Estimates for ideal, clean interfaces

We ran surrogate r2SCAN+rVV10 on a rhodium(111)/molybdenum dioxide (010) stack (remark: this method has passed no lab check, and failed one on pairs that react) and found that its work of interfacial separation per unit area is 1.96 J/m^2.
We ran surrogate r2SCAN+rVV10 on hexagonal magnesium(0001) grown on rhombohedral uranyl fluoride (0001) (remark: this method failed a lab check: work of separation) and found that its interface separation energy is 1.14 J/m^2.
We ran surrogate r2SCAN+rVV10 on α-Al(100) grown on orthorhombic hafnium disilicide (021) and found that its interface separation energy is 1.9 J/m^2.
When P4/mmm CuAu(001) on I4/mcm W2B(001) is calculated with surrogate r2SCAN+rVV10, the interface separation energy is 4.85 J/m^2.
When hexagonal magnesium(10-11) grown on cubic MgPd(110) is calculated with surrogate r2SCAN+rVV10, the interface separation energy is 2.04 J/m^2.
We ran surrogate r2SCAN+rVV10 on Fm-3m ThSe(100) on P4/mmm TiAl(001) and found that its interface separation energy is 2.29 J/m^2.
When fcc rhodium(111) grown on rhombohedral RbTbSe$_{2}$(10-14) is calculated with surrogate r2SCAN+rVV10 (remark: this method failed a lab check: work of separation), the interface separation energy is 1.49 J/m^2.
When Im-3m Ta(110) on Pm-3m HoTl(100) is calculated with surrogate r2SCAN+rVV10, the interface separation energy is 3.21 J/m^2.
When tetragonal barium orthostannate (001) grown on rhombohedral gallium fluoride (10-14) is calculated with surrogate r2SCAN+rVV10, the interface separation energy is 0.52 J/m^2.
We ran surrogate r2SCAN+rVV10 on hexagonal zinc(0001) grown on rhombohedral HgIn(11-20) and found that its interface separation energy is 1.02 J/m^2.
When hexagonal Zr$_{3}$Al$_{3}$C$_{5}$(0001) grown on L21 Co$_{2}$FeAl(100) is calculated with surrogate r2SCAN+rVV10, the interface separation energy is 3.83 J/m^2.
When fcc palladium(100) grown on rhombohedral diyttrium carbide (0001) is calculated with surrogate r2SCAN+rVV10, the interface separation energy is 4.2 J/m^2.
We ran surrogate r2SCAN+rVV10 on Pm-3m ErMg(100) on I41md NbP(001) and found that its interface separation energy is 3.33 J/m^2.
When Pmmn Cu3Al(100) on Cmc21 Ge2ON2(110) is calculated with surrogate r2SCAN+rVV10 (remark: this method failed a lab check: work of separation), the interface separation energy is 2.04 J/m^2.
When P63/mmc Na3Sb(0001) on Pmc21 AlGaN2(010) [wurtzite (10-10)] is calculated with surrogate r2SCAN+rVV10, the interface separation energy is 0.92 J/m^2.
When cubic Sc$_{3}$InN(110) grown on cubic cobalt monosilicide (110) is calculated with surrogate r2SCAN+rVV10, the interface separation energy is 3.16 J/m^2.
When MoSi2-type TaNi$_{2}$(001) grown on zircon-type calcium chromate (110) is calculated with surrogate r2SCAN+rVV10 (remark: this method failed a lab check: work of separation), the interface separation energy is 1.48 J/m^2.
We ran surrogate r2SCAN+rVV10 on hexagonal NbAu$_{2}$(10-10) grown on β-YSF(0001) (remark: this method failed a lab check: work of separation) and found that its interface separation energy is 1.36 J/m^2.
When α-W(110) grown on NaCl-type lanthanum bismuthide (100) is calculated with surrogate r2SCAN+rVV10, the interface separation energy is 2.23 J/m^2.
When cubic cadmium telluride (100) grown on cubic sodium chloride (100) is calculated with surrogate r2SCAN+rVV10, the interface separation energy is 0.24 J/m^2.
When hexagonal vanadium diboride (10-12) grown on cubic nickel monoaluminide (110) is calculated with surrogate r2SCAN+rVV10, the interface separation energy is 3.57 J/m^2.
We ran surrogate r2SCAN+rVV10 on cubic strontium oxide (100) grown on tetragonal copper zinc germanium selenide (001) and found that its interface separation energy is 0.73 J/m^2.
We ran surrogate r2SCAN+rVV10 on tetragonal titanium aluminide (101) grown on delafossite PtCoO$_{2}$(0001) and found that its interface separation energy is 7.37 J/m^2.
When hcp lutetium(0001) grown on hexagonal dysprosium(0001) is calculated with surrogate r2SCAN+rVV10, the interface separation energy is 2.42 J/m^2.